## trigonal ScSi₂Al in P3m1, no. 156
ML-r2SCAN results
ε2 at 1 eV excluding the intraband (Drude) term: 32

## Sr3In2Sn3 in Cmcm
ML-r2SCAN results
ε2 at 1 eV excluding the intraband (Drude) term: 23

## TiZn5Cr2Ag2 in Pmm2
ML-r2SCAN results
ε2 at 1 eV excluding the intraband (Drude) term: 38

## orthorhombic Mn₆Co₅Zn in Cmmm, no. 65
ML-r2SCAN results
ε2 at 1 eV excluding the intraband (Drude) term: 27